Estimated by a model fitted to DFT

## orthorhombic IrGe(001) on top of tetragonal Si3Ge(210) [diamond structure (310)]
ML-r²SCAN+rVV10 results
remark: this method failed a lab check: work of separation
work of separation (WoS): 2.62 J m-2

## Pm-3m Sc3InN(110) on Pm-3m LuPd(100)
ML-r²SCAN+rVV10 results
work of separation (WoS): 2.48 J m-2

## fcc Au(111) on top of cubic VN(100)
ML-r²SCAN+rVV10 results
work of separation (WoS): 1.38 J m-2

## Im-3m Fe(100) on I4/mmm MoSi2(101)
ML-r²SCAN+rVV10 results
work of separation (WoS): 4.08 J m-2

## Ba(110) on OsO2(101) (rutile structure)
ML-r²SCAN+rVV10 results
remark: this method has passed no lab check, and failed one on pairs that react
interfacial cleavage energy: 2.42 J m-2

## Rh(111)/ReB2(11−20)
ML-r²SCAN+rVV10 results
remark: this method has passed no lab check, and failed one on pairs that react
interfacial cleavage energy: 5.24 J m-2

## hcp Os(10-11) on top of trigonal Ta2C(0001)
ML-r²SCAN+rVV10 results
work of separation (WoS): 6.96 J m-2

## C15 LuIr2(111) on top of rhombohedral LaAlO3(0001)
ML-r²SCAN+rVV10 results
remark: this method failed a lab check: work of separation
work of separation (WoS): 1.9 J m-2

## hexagonal Mg(10-10) on top of tetragonal AgGaSe2(103)
ML-r²SCAN+rVV10 results
remark: this method failed a lab check: work of separation
work of separation (WoS): 1.22 J m-2

## Cmcm Sr3Sn2O7(100) on R-3m LaCuO2(01-12)
ML-r²SCAN+rVV10 results
work of separation (WoS): 0.89 J m-2

## TiN(001)/V-terminated VB2(0001)
ML-r²SCAN+rVV10 results
remark: this method has passed no lab check, and failed one on pairs that react
interfacial cleavage energy: 3.18 J m-2

## hexagonal TaSi2(0001) on top of tetragonal Cu2ZnGeSe4(001)
ML-r²SCAN+rVV10 results
remark: this method failed a lab check: work of separation
work of separation (WoS): 1.67 J m-2

## Ir(111) on AlF3(01−12) (rhombohedral trifluoride structure)
ML-r²SCAN+rVV10 results
remark: this method failed a lab check: a work of adhesion's change between two substrates
interfacial cleavage energy: 0.35 J m-2

## C15 YRh2(100) on top of A15 Nb3Te(111)
ML-r²SCAN+rVV10 results
work of separation (WoS): 3.92 J m-2

## Pnma SrCaSn(001) on P63/mmc WSe2(0001)
ML-r²SCAN+rVV10 results
work of separation (WoS): 0.57 J m-2

## hexagonal Ta3AlC2(0001) on top of cubic NdSe(100)
ML-r²SCAN+rVV10 results
work of separation (WoS): 2.12 J m-2

## C15 LuIr2(110) on top of α-V2C(110)
ML-r²SCAN+rVV10 results
work of separation (WoS): 6.22 J m-2

## trigonal CaCd2P2(10-11) on top of rhombohedral RbTmO2(10-14)
ML-r²SCAN+rVV10 results
work of separation (WoS): 0.65 J m-2

## Pd(111)/Y2Si2O7(110)
ML-r²SCAN+rVV10 results
remark: this method failed a lab check: a work of adhesion's change between two substrates
interfacial cleavage energy: 1.1 J m-2

## cubic La(111) on top of cubic ScPtSb(110)
ML-r²SCAN+rVV10 results
remark: this method failed a lab check: work of separation
work of separation (WoS): 2.22 J m-2

## hexagonal MnTe(10-12) on top of rhombohedral KErS2(10-11)
ML-r²SCAN+rVV10 results
work of separation (WoS): 0.5 J m-2

## Pb(001) on GeO2(110) (rutile structure)
ML-r²SCAN+rVV10 results
remark: this method failed a lab check: a work of adhesion's change between two substrates
interfacial cleavage energy: 0.69 J m-2

## Pm-3m LaMg(100) on Fd-3m SrPd2(110)
ML-r²SCAN+rVV10 results
work of separation (WoS): 2.76 J m-2

## P-3m1 NiTe2(0001) on R-3 BaSnF6(11-20)
ML-r²SCAN+rVV10 results
remark: this method failed a lab check: work of separation
work of separation (WoS): 0.25 J m-2

## Fd-3m YIr2(111) on Pn-3m SiC2N4(111)
ML-r²SCAN+rVV10 results
remark: this method failed a lab check: work of separation
work of separation (WoS): 1.96 J m-2

## cubic SrCl2(110) on top of tetragonal CdSnAs2(110)
ML-r²SCAN+rVV10 results
work of separation (WoS): 0.33 J m-2

## P21/c MoO2(100) on P21/c LaTaO4(001)
ML-r²SCAN+rVV10 results
remark: this method failed a lab check: work of separation
work of separation (WoS): 1.1 J m-2

## WC-type MoP(10-11) on top of antiperovskite K3AuO(100)
ML-r²SCAN+rVV10 results
remark: this method failed a lab check: work of separation
work of separation (WoS): 0.84 J m-2

## cubic ScPt(110) on top of cubic La2O3(110)
ML-r²SCAN+rVV10 results
remark: this method failed a lab check: work of separation
work of separation (WoS): 1.4 J m-2

## fcc Au(110) on top of tetragonal FePt(101)
ML-r²SCAN+rVV10 results
work of separation (WoS): 2.57 J m-2

## fcc Au(100) on top of cubic BaSnO3(110)
ML-r²SCAN+rVV10 results
remark: this method failed a lab check: work of separation
work of separation (WoS): 1.13 J m-2

## L12 VIr3(110) on top of orthorhombic LaGaO3(100)
ML-r²SCAN+rVV10 results
remark: this method failed a lab check: work of separation
work of separation (WoS): 2.81 J m-2